Estimates, from a fitted model

# ML-estimated Debye temperature [kelvin]
TaAg7O6: 190
Ca5B6Sn2C6O30: 510
TiPAu: 300
Ba0.1Eu0.9Ge3Pt (I4mm, #107): 250
Ta0.99Nb0.01: 250
Fe1.25Mn7.75S8: 320
TbRhSn5: 230
DyGa2Ir3: 320
Na3TbCr2O6: 550
CaZr2Ge2: 340
Au2Fe2As2OF2: 200
Pt3Si (Pm-3n, #223): 250
NaNi2S2: 310
CdSnSb2 (I-42d): 200
PrZn2 (Fd-3m, #227): 230
SrAsSi3: 370
Ga0.61Ni0.391Fe0.069Co0.93: 370
Pt17Se15 (Pm-3m, #221): 230
Sn2Tl: 120
LaSi1.47Pt0.53: 350
CoC19Se2N4ClO4: 250
Ti3Os4Ge4: 340
LaPt2Sb2 (P4/nmm, #129): 200
Er26Ru8Mg9: 210